Wherever a method is named below, the value is a machine-learned estimate of what it would give, not a calculation or measurement. Some random noise has been added.

Our surrogate HSE06 estimate of the E_bind (energy cost of separating the pair) for neutral defects for the N(O)–B(Y) complex in cubic yttrium oxide is 0.7 eV.
The pairing energy (neutral pair from neutral constituents, isolated defects minus complex) for Bi on O's site next to Na on Zn's site in wurtzite ZnO (P63mc), according to surrogate HSE06, is 1.57 eV.
Result for Na on Cd's site next to interstitial Cr in zinc-blende CdTe (F-43m), surrogate HSE06 level, pairing energy (positive = bound) for neutral pair from neutral constituents: about 1.9 eV.
For the binding energy Eb (positive = bound) for neutral pair from neutral constituents for the complex formed by interstitial Al and a Be-on-Ga substitution (Al_{i}–Be_{Ga}) in Ga1 P1, the surrogate HSE06 value is 2.5 eV.
For the nitrogen–sulfur complex (N_O–Sᵢ) in bixbyite In₂O₃ (Ia3̄, no. 206), the surrogate HSE06 pair binding energy for neutral pair from neutral constituents (isolated defects minus complex) is 2.1 eV.
